Surrogate-model predictions

Er(0001) (P63/mmc)/LaOF(101) (P4/nmm) interface by ML-r2SCAN+rVV10 (remark: this method failed a lab check: work of separation) → work of separation 1.4 J/m²
YB12(110) (Fm-3m)/BaZrO3(100) (Pm-3m) interface by ML-r2SCAN+rVV10 (remark: this method failed a lab check: work of separation) → work of separation 1.8 J/m²
Cr(110) bonded to VB(111) by ML-r2SCAN+rVV10 (remark: this method has passed no lab check, and failed one on pairs that react) → work of separation 4.8 J/m²
AlTi4N3(0001) (P63/mmc)/Sr2B2O5(101) (P21/c) interface by ML-r2SCAN+rVV10 (remark: this method failed a lab check: work of separation) → work of separation 0.6 J/m²